A fitted model's guesses for possibly hypothetical materials:

We ran ML-r²SCAN+rVV10 on silver-germanium-tellurium glass (22 at.% Ag, 24 at.% Ge and 54 at.% Te) (remark: a learned potential made the glass) and found that its average bond length d<sub>avg</sub> is 2.787 Å.
We ran ML-r²SCAN+rVV10 and HSE06 on hexagonal Al1 Ge1 La3 Se7 [P6<sub>3</sub>, No. 173] and found that its hydrostatic piezoelectric strain coefficient (magnitude) is 9.44 pC/N.
We ran ML-HSE06 + SOC on the In<sub>x</sub>Ga<sub>1−x</sub>As (x = 0.8125)/AlAs<sub>1−x</sub>Sb<sub>x</sub> (x = 0.125) interface grown on GaAs(001) and found that its predicted band gap E<sub>g</sub> of AlAs<sub>0.875</sub>Sb<sub>0.125</sub> is 1.62 eV.
When monoclinic Hf2 Ni1 Pt1 [P2<sub>1</sub>/m, No. 11] is calculated with ML-r2SCAN, the interband imaginary permittivity ε″ at 1 eV is 40.5.
We ran ML-r2SCAN on tetragonal Ge4 La2 Mg3 Pt1 [P-4m2, No. 115] and found that its highest plasma frequency ω<sub>p</sub> in any direction is 4.25 eV.
We ran ML-r²SCAN shifted to the HSE06 gap on cubic H1 Hf1 P1 [F-43m, No. 216] and found that its ideal solar conversion efficiency of a 0.5 micron thick PV cell without phonon-assisted absorption is 14.6 %.
When tetragonal Al1 F8 Li5 [I-4, No. 82] is calculated with ML-r²SCAN shifted to the HSE06 gap, the refractive index at 589 nm (E ⊥ c) is 1.36.
When Ba3Mg2O5 [Immm] is calculated with ML-r²SCAN+U, the longitudinal sound velocity v<sub>L</sub> is 5.20 km/s.
We ran ML-r2SCAN on hexagonal La1 Pd1 Ru1 [P6<sub>3</sub>mc, No. 186] and found that its worst-axis ρ<sub>0λ</sub> is 33.0 ×10⁻¹⁶ Ω m².
When HfRuSeSO2 [I4/mmm] is calculated with ML-r²SCAN and r²SCAN+rVV10, the α<sub>el</sub> is 16.2 Å³ per formula unit.
When monoclinic Ge3 N6 W1 [P2<sub>1</sub>, No. 4] is calculated with ML-r2SCAN, the α<sub>el</sub> is 20.5 Å³ per formula unit.
We ran ML-r²SCAN+rVV10 on As2SeS2 [P21/c] (at 300 K) and found that its volumetric specific heat at constant volume is 1.56 MJ/(m³ K).
We ran ML-HSE06 on the (100) facet of orthorhombic O7 Th2 Y2 [Cmc2<sub>1</sub>, No. 36] (from the bulk band edges) and found that its electron affinity (EA) is 0.38 eV.
When the (10-10) facet of hexagonal BaGa<sub>2</sub>O<sub>4</sub> (barium gallate) [P6<sub>3</sub>, No. 173] (from the bulk band edges) is calculated with ML-HSE06, the electron affinity (EA) is 2.30 eV.
We ran ML-r2SCAN on tetragonal Ag1 Ga2 La1 Pd1 [P4/nmm, No. 129] and found that its absorptance averaged over the solar spectrum in the opaque limit is 34.7 %.
We ran ML-r2SCAN on Ni3RhCu [P21/m] and found that its interband imaginary permittivity ε″ at 0.75 eV is 73.